Calculated results with some random noise added

At the approximate HSE06 level, the (Ga<sub>Sb</sub>–Be<sub>Ga</sub>) defect complex in zinc-blende gallium antimonide in #216 shows a transition level above valence band (-1/-3) of 0.93 eV.